Approximate values from a learned model for known or invented materials (not calculations)

We ran ML-DFT-r2SCAN on Ba3VNi3 [Cmcm, no. 63] and found that its F_vib(100 K) is 11.5 meV/atom. We ran ML-DFT-r2SCAN on nickel orthotitanate (Ni2TiO4) [Fd-3m, no. 227] and found that its F_vib(100 K) is 67.8 meV/atom.